Surrogate-model predictions

4H-SiC, complex of a sulfur substitutional on silicon and cobalt in an interstitial position; ML-estimated HSE06; pairing energy (S_Si× + Coᵢ• -> (S_Si-Coᵢ)•, isolated defects minus complex) 1.17 eV
wurtzite AlN in P63mc, Be on Al's site next to Fe on Al's site; surrogate HSE06 (remark: shallow levels aren't counted); ε(+/0) − Ev 0.27 eV